Please note that all values here are machine-learned estimates of the indicated method's results, not actual calculations or measurements. Some random noise has been added.

Checked the ML-r2SCAN interfacial segregation energy (energy at the preferred interface site, taking the semiconductor interior as zero) for the S_Si substitutional defect located at the SiGe(110)/ErZn12 (relaxed from COD 1524775) boundary (remark: an idealized interface) and got about -2.4 eV.
The table lists the ML-r2SCAN bulk-to-interface segregation energy for an interstitial Cl atom at the boundary between Si(001) and a film of TiRu (remark: an idealized interface) as about -3.7 eV.
We report the ML-r2SCAN interfacial segregation energy (energy at the preferred interface site, taking the semiconductor interior as zero) for a single Au interstitial at the interface of Si(111) with an overlayer of Ni3Sn4 (remark: an idealized interface) as about -2.7 eV.
We report the ML-r2SCAN interface segregation energy (lowest-energy interface site minus semiconductor bulk site) for a single Co interstitial at the interface of Au2Ga on Si(110) (remark: an idealized interface) as -1.1 eV.
In ML-r2SCAN, the solute segregation energy (energy with the dopant at its preferred interface site less that with it in the semiconductor) associated with interstitial Fe at the plane of contact between ZrSi2 (C49) and Si(110) (remark: an idealized interface) is -1.8 eV.
For the Se_Si substitutional defect at the junction of Ru2Si and SiGe(110) (remark: an idealized interface), we find the ML-r2SCAN interface segregation energy (referenced to the dopant inside the semiconductor, negative if the best interface site attracts it) to be -2.4 eV.
[ML-r2SCAN] The interfacial segregation energy (energy at the preferred interface site, taking the semiconductor interior as zero) for interstitial W at the interface between TiPdGe and SiGe(001) (remark: an idealized interface) is -2.3 eV.
System: a single Ge atom replacing Si placed at the amorphous Al0.6Ti0.4O1.7-on-Si(001) interface (remark: an idealized interface; a learned potential made the glass); functional: ML-r2SCAN; interface segregation energy (lowest-energy interface site minus semiconductor bulk site): about -0.3 eV.
